Machine-learning estimates for real and hypothetical materials (not calculations):

[ML-r2SCAN] Dy2O2(CN2) [P-3m1]: hole Fröhlich parameter αh = 5.4
[ML-r2SCAN] Hf2Pd2InSb [I-42d]: hole Fröhlich parameter αh = 0.205
[ML-r2SCAN] BaNb2O(P4O13)(P2O7) [C2/m]: hole Fröhlich parameter αh = 10.2
[ML-r2SCAN+rVV10 and r2SCAN] ordered Ba1.5Sr0.5MgS3 [C2/m]: hole Fröhlich parameter αh = 2.48
[ML-r2SCAN+rVV10 and r2SCAN] ScAsSe2S2 [P-1]: hole Fröhlich parameter αh = 1.11
[ML-r2SCAN+rVV10 and r2SCAN] Tb2BiP3S12 [I41/acd]: hole Fröhlich parameter αh = 2.84
[ML-r2SCAN+rVV10 and r2SCAN] Bi2CaTe2Se2 [P21/m]: hole Fröhlich parameter αh = 1.20
[ML-r2SCAN] LaB3Sc4O12 [Im-3]: hole Fröhlich parameter αh = 4.6
[ML-r2SCAN+rVV10 and r2SCAN] Y3O2S3 [I4/mmm]: hole Fröhlich parameter αh = 2.01
[ML-r2SCAN] RbCu3Se2 [C2/m]: hole Fröhlich parameter αh = 1.71
[ML-r2SCAN+rVV10 and r2SCAN] LuGeBiS4 [P-3m1]: hole Fröhlich parameter αh = 1.81
[ML-r2SCAN+rVV10 and r2SCAN] LaPS4 [I41/acd]: hole Fröhlich parameter αh = 2.65
[ML-r2SCAN+rVV10 and r2SCAN] Ra5TeMo6Ru3Se16 [P21/c]: hole Fröhlich parameter αh = 1.34
[ML-r2SCAN] CsCuGeTe3 [C2221]: hole Fröhlich parameter αh = 0.80
[ML-r2SCAN] Tl2CdSi2S6 [Cc]: hole Fröhlich parameter αh = 3.7
[ML-r2SCAN+rVV10 and r2SCAN] InSn4As5 [R3m]: hole Fröhlich parameter αh = 0.246
[ML-r2SCAN] K2Sc2TiS6 [C2/m]: hole Fröhlich parameter αh = 1.85
[ML-r2SCAN] Dy3Mg4Ga3S10O11 [P-1]: hole Fröhlich parameter αh = 3.8
[ML-r2SCAN] Ga2Ag2TeSeS2 [Pm]: hole Fröhlich parameter αh = 0.78
[ML-r2SCAN] CuMg2Ta2O8 [C2/c]: hole Fröhlich parameter αh = 5.2
[ML-r2SCAN] CaMgSb2Rh2O8 [P21/c]: hole Fröhlich parameter αh = 2.22
[ML-r2SCAN] CaLaGaO4 [I4mm]: hole Fröhlich parameter αh = 4.6
[ML-r2SCAN+rVV10 and r2SCAN] ordered Ba0.5Sr0.5Te [R-3m]: hole Fröhlich parameter αh = 1.78
[ML-r2SCAN] ordered Sr0.75Ca0.25O [Pm-3m]: hole Fröhlich parameter αh = 5.2
[ML-r2SCAN+rVV10 and r2SCAN] CsYSe2 [P63/mmc]: hole Fröhlich parameter αh = 2.36
[ML-r2SCAN] boron trifluoride [P63/m]: hole Fröhlich parameter αh = 11.9
[ML-r2SCAN] Sr3V2Zn3C6O23 [P21/m]: hole Fröhlich parameter αh = 10.8
[ML-r2SCAN+rVV10 and r2SCAN] ordered Mg0.5Cd0.5Te [P3m1]: hole Fröhlich parameter αh = 1.03
[ML-r2SCAN] AlNbWO5(WO3) [Pca21]: hole Fröhlich parameter αh = 2.72
[ML-r2SCAN] potassium dichromate [C2/c]: hole Fröhlich parameter αh = 16.3
[ML-r2SCAN] Rb2KGaF6 [R-3m]: hole Fröhlich parameter αh = 26.4
[ML-r2SCAN] KNbF6 [R-3]: hole Fröhlich parameter αh = 22.5